Machine-learning estimates, not calculations

| Formula | Functional | Remark | Result |
|---|---|---|---|
| Pm-3m LaPb₃(111)/Pm-3m SrMg(111) | estimated r²SCAN+rVV10 | - | work per unit area to separate the interface into two free surfaces 1.32 J/m² |
| P63/mmc PdTe(10-10) on Pnma SrNbO3(100) | estimated r²SCAN+rVV10 | - | work per unit area to separate the interface into two free surfaces 1.55 J/m² |
| Fm-3m Co₂MnSi(211)/Fddd TiGe₂(111) | estimated r²SCAN+rVV10 | - | work per unit area to separate the interface into two free surfaces 3.13 J/m² |
| R-3m La₂GeI₂(0001)/P-3m1 La₂O₃(01-11) | estimated r²SCAN+rVV10 | - | work per unit area to separate the interface into two free surfaces 0.32 J/m² |
| C2/c LuNbO₄(010)/Fm-3m Rb₂TeCl₆(100) | estimated r²SCAN+rVV10 | - | work per unit area to separate the interface into two free surfaces 0.3 J/m² |
| Fe(110) coating on Ta₂B(101) (CuAl2 type) | estimated r²SCAN+rVV10 | this method has passed no lab check, and failed one on pairs that react | reversible work per unit area to separate the interface into two free surfaces 4.78 J/m² |
| Fm-3m Ag(100)/Cmcm TaB(010) | estimated r²SCAN+rVV10 | - | work per unit area to separate the interface into two free surfaces 3.07 J/m² |
| Fm-3m Co(100)/Pbcn W₂C(111) | estimated r²SCAN+rVV10 | - | work per unit area to separate the interface into two free surfaces 4.56 J/m² |
| P63/mmc Pt2B(10-10) on P-6m2 WN(10-12) | estimated r²SCAN+rVV10 | - | work per unit area to separate the interface into two free surfaces 4.27 J/m² |
| P4/nmm PrSF(001)/Pnma La₂TiO₅(100) | estimated r²SCAN+rVV10 | - | work per unit area to separate the interface into two free surfaces 1.31 J/m² |
| P4/mmm FePt(101)/I-42m V₃S(110) | estimated r²SCAN+rVV10 | - | work per unit area to separate the interface into two free surfaces 3.66 J/m² |
| P6₃/mmc Ru(0001)/R-3m RbLaO₂(0001) | estimated r²SCAN+rVV10 | this method failed a lab check: work of separation | work per unit area to separate the interface into two free surfaces 0.5 J/m² |